Surrogate-model predictions

Compound; Space group; Case; Theory; Result
alpha-Al2O3; R-3c; Sr on Al's site next to interstitial Cu; estimated HSE06; complex binding energy (EF = Ev + Eg/2, positive means attraction) 0.71 eV
monoclinic ZrO2; P21/c; Na on Zr's site next to Te on O's site; ML-HSE06; complex binding energy (Na_Zr^-3 + Te_O^0 → (Na_Zr–Te_O)^-3, positive means attraction) 0.96 eV
HfO2; Pca21; vacancy of Hf next to interstitial Cr; ML-predicted HSE06; complex binding energy (Vac_Hf^-2 + Cr_i^+2 → (Vac_Hf–Cr_i)^0, positive means attraction) 5.15 eV
gallium nitride; -; Mg on the Ga site adjacent to a vanadium interstitial defect; ML-estimated HSE06; complex binding energy (neutral pair from neutral constituents, positive means attraction) 3.69 eV